Estimated by a model fitted to DFT

## Ti<sub>3</sub>Al(0001)/SrTiO<sub>3</sub>(110) stack
ML-predicted r2SCAN+rVV10 results
remark: this method failed a lab check: work of separation
work of separation: 2.6 J/m²